Surrogate-model predictions

1. interface between platinum (111) and barium fluoride (111): ML-predicted r²SCAN+rVV10 (remark: this method failed a lab check: a work of adhesion's change between two substrates) ideal work of separation (W_sep) 0.63 J m-2
2. β-Co (100) deposited on CdZnTe2 (100) [zincblende (110)]: ML-predicted r²SCAN+rVV10 (remark: this method failed a lab check: work of separation) separation work 1.55 J m-2
3. molybdenum (100) deposited on AuSn (0001): ML-predicted r²SCAN+rVV10 separation work 3.41 J m-2
4. tantalum diboride (0001) deposited on gadolinium aluminate (110): ML-predicted r²SCAN+rVV10 (remark: this method failed a lab check: work of separation) separation work 1.94 J m-2
5. molybdenum disilicide (001) deposited on cobalt monosilicide (111): ML-predicted r²SCAN+rVV10 separation work 4.3 J m-2
6. P63/mmc Ti2AlN(0001) on Im-3m Cs(111): ML-predicted r²SCAN+rVV10 separation work 0.88 J m-2
7. magnesium tantalate (100) deposited on sodium fluoride (100): ML-predicted r²SCAN+rVV10 separation work 0.29 J m-2
8. Nb3B2 (111) deposited on titanium diboride (0001): ML-predicted r²SCAN+rVV10 separation work 5.35 J m-2
9. C2/m Nb6C5(11-1) on P6/mmm TaB2(0001): ML-predicted r²SCAN+rVV10 separation work 4.11 J m-2
10. vanadium nitride (100) deposited on lanthanum monosulfide (100): ML-predicted r²SCAN+rVV10 separation work 1.43 J m-2
11. Fm-3m Co(100) on P-3m1 Ta2C(0001): ML-predicted r²SCAN+rVV10 separation work 5.29 J m-2
12. LaMg (110) deposited on silicon (111): ML-predicted r²SCAN+rVV10 (remark: this method failed a lab check: work of separation) separation work 2.86 J m-2
13. YZn (110) deposited on Nb3Se4 (10-10): ML-predicted r²SCAN+rVV10 separation work 2.03 J m-2
14. lead bromide (001) deposited on trigonal lanthanum oxide (01-11): ML-predicted r²SCAN+rVV10 separation work 0.51 J m-2
15. titanium monoselenide (10-10) deposited on barium telluride (100): ML-predicted r²SCAN+rVV10 (remark: this method failed a lab check: work of separation) separation work 0.52 J m-2
16. Nb3Pt (111) deposited on Sr3GaN3 (0001): ML-predicted r²SCAN+rVV10 (remark: this method failed a lab check: work of separation) separation work 3.38 J m-2
17. I4/mmm TiAl3(112) on I4/mmm TiH2(101): ML-predicted r²SCAN+rVV10 separation work 2.33 J m-2
18. Nb3B2 (110) deposited on copper (111): ML-predicted r²SCAN+rVV10 separation work 3.64 J m-2
19. molybdenum (111) deposited on ScPd3 (110): ML-predicted r²SCAN+rVV10 separation work 4.34 J m-2
20. Nb3Pt (100) deposited on magnesium chloride (0001): ML-predicted r²SCAN+rVV10 (remark: this method failed a lab check: work of separation) separation work 0.4 J m-2
21. hexagonal molybdenum disulfide (0001) deposited on yttrium tantalate (001): ML-predicted r²SCAN+rVV10 separation work 0.32 J m-2
22. zirconium ditelluride (0001) deposited on tantalum diantimonide (10-1): ML-predicted r²SCAN+rVV10 separation work 0.33 J m-2
23. R32 Ni3Se2(01-12) on I4/m Nb5Te4(100): ML-predicted r²SCAN+rVV10 separation work 0.78 J m-2
24. erbium arsenide (100) deposited on SRO (100): ML-predicted r²SCAN+rVV10 separation work 2.13 J m-2
25. niobium digermanide (10-10) deposited on copper indium diselenide (110): ML-predicted r²SCAN+rVV10 (remark: this method failed a lab check: work of separation) separation work 1.38 J m-2
26. Fm-3m BaO(100) on P-3m1 AgScSe2(10-14): ML-predicted r²SCAN+rVV10 separation work 0.92 J m-2
27. potassium selenide (111) deposited on barium aluminate (0001): ML-predicted r²SCAN+rVV10 separation work 1.56 J m-2
28. TmAu (110) deposited on Ti2Se (100): ML-predicted r²SCAN+rVV10 separation work 2.65 J m-2
29. nickel monoboride (111) deposited on TaNi3 (010): ML-predicted r²SCAN+rVV10 separation work 4.51 J m-2
30. yttrium niobate (22-1) deposited on samarium oxysulfide (0001): ML-predicted r²SCAN+rVV10 separation work 1.65 J m-2
31. interface between nickel (111) and C49-type titanium disilicide (111): ML-predicted r²SCAN+rVV10 (remark: this method has passed no lab check, and failed one on pairs that react) ideal work of separation (W_sep) 4.05 J m-2
32. Pm-3m BaZrO3(110) on Pbcn CaB2O4(001): ML-predicted r²SCAN+rVV10 separation work 1.02 J m-2